crystal & functional & remark & E$_c$(AlAs$_{0.9375}$Sb$_{0.0625}$) - E$_c$(CdSe) [eV] \\
\hline
CdSe–AlSb$_{0.0625}$As$_{0.9375}$ heterointerface, coherently strained to (001)-oriented InP & ML-HSE06 + SOC & this method failed a lab check & 0.84 \\